Surrogate-model predictions

A nearest-neighbor Ga_O–Mn_Zn pair in monoclinic InGaZnO4 (P2/m) (an ordered alloy) was studied in ML-HSE06, where its binding energy of the complex (neutral defects, positive = bound) equals 1.03 eV. B on Ga's site next to interstitial Cr in wurtzite GaN (P63mc) was studied in ML-HSE06, where its binding energy of the complex ((B_Ga-Cr_i)^+ from B_Ga^0 + Cr_i^+, positive = bound) equals 1.08 eV. Within estimated HSE06, a nearest-neighbor As_Te–O_Te pair in CdTe is found to have a binding energy of the complex ((As_Te-O_Te)^- from As_Te^- + O_Te^0, positive = bound) of 0.1 eV. Within surrogate HSE06, interstitial C next to interstitial Cl in zinc-blende GaSb (F-43m) is found to have a binding energy of the complex (neutral defects, positive = bound) of 0.8 eV. A nearest-neighbor N_S–Cu_i pair in zinc-blende ZnS (F-43m) was studied in ML-estimated HSE06, where its binding energy of the complex ((N_S-Cu_i)^0 from N_S^- + Cu_i^+, positive = bound) equals 1.09 eV. A nearest-neighbor Ca_Be–Ti_Be pair in bromellite (BeO) was studied in estimated HSE06, where its binding energy of the complex (neutral defects, positive = bound) equals 0.37 eV. A nearest-neighbor Br_Si–Ti_Si pair in Si was studied in ML-predicted HSE06, where its binding energy of the complex ((Br_Si-Ti_Si)^+ from Br_Si^+ + Ti_Si^0, positive = bound) equals 0.89 eV. Within estimated HSE06, a nearest-neighbor Br_O–Fe_i pair in β-Ga2O3 (C2/m) is found to have a binding energy of the complex (Fermi level at the conduction band minimum, positive = bound) of 0.06 eV. Within estimated HSE06, a nearest-neighbor P_O–N_i pair in monoclinic HfO2 (P21/c) is found to have a binding energy of the complex (Fermi level at the conduction band minimum, positive = bound) of -0.34 eV. Within estimated HSE06, As on Si's site next to interstitial Fe in 3C-SiC (F-43m) is found to have a binding energy of the complex ((As_Si-Fe_i)^2+ from As_Si^+ + Fe_i^+, positive = bound) of -0.53 eV. Within ML-estimated HSE06, a nearest-neighbor Vac_Al–Cu_i pair in alpha-Al2O3 (R-3c) is found to have a binding energy of the complex ((Vac_Al-Cu_i)^+ from Vac_Al^- + Cu_i^2+, positive = bound) of 3.64 eV. A pair made of a copper substitutional on boron and a sulfur substitutional on nitrogen in hexagonal BN was studied in ML-estimated HSE06, where its binding energy of the complex (neutral defects, positive = bound) equals 5.67 eV.